# Approximate values from a learned model for possibly hypothetical materials (not first-principles results)

ML-r²SCAN + SOC run on Sr3O2I2 (I4mm) finished: valence-band spin-splitting coefficient α = 0.104 eV Å